Learned estimates of DFT results for real and hypothetical materials (not calculations).

Crystal & Space group & Theory & Effective mass of electrons in the (001) plane [m0] \\
\hline
ordered Ba0.5Ca0.5ScF5 & I4/mmm & ML-r²SCAN & 17 \\
MgNd2PdO5 & P4/mbm & ML-r²SCAN & 3 \\